A fitted model's guesses for real and hypothetical materials

Crystal; Symmetry; Method; r2SCAN band gap before spin-orbit correction [eV]
PaCsCl6; F-43m; ML-r2SCAN; 2.89
KH2PO4; Cc; ML-r2SCAN; 6.14
Hf2ZrO6; C2/c; ML-r2SCAN; 4.54
Ba3PbBr8; P-1; ML-r2SCAN; 4.20
BiCuRb6SbS8; C2/c; ML-r2SCAN; 0.87
NpTl5O6; C2/m; ML-r2SCAN; 0.97
Sr2V2O11Se2; P-1; ML-r2SCAN; 2.82
Tl2LiNaBr8; I-42d; ML-r2SCAN; 1.80
RaAg2PdF6; C2/m; ML-r2SCAN; 1.74
Sr2Ba2Sb2Se; I4/mmm; ML-r2SCAN; 0.90
TaOF3; Cmcm; ML-r2SCAN; 3.70
Al2PbBr8; C2/m; ML-r2SCAN; 3.83
Ru5H13As3O3; P-1; ML-r2SCAN; 0.87
AsPH8C12N4; R32; ML-r2SCAN; 3.43
BiYRb2Se4; Iba2; ML-r2SCAN; 2.09
PaTlO3; P-31c; ML-r2SCAN; 2.55
CdRbPS3; P2_1/c; ML-r2SCAN; 2.89
NiZn3Fr8F16; C2/m; ML-r2SCAN; 3.71
Zr6Cs4BBr17; P-42_1m; ML-r2SCAN; 1.15
Cd8H13ClO2; P2_1; ML-r2SCAN; 1.48
ZnPt2O5; Cmcm; ML-r2SCAN; 0.86
Ga2MgTeO6; C2/c; ML-r2SCAN; 3.46
SnMgBa2Se5; Cmc2_1; ML-r2SCAN; 0.44
Sn3Cd2ZnO6; C2/m; ML-r2SCAN; 0.72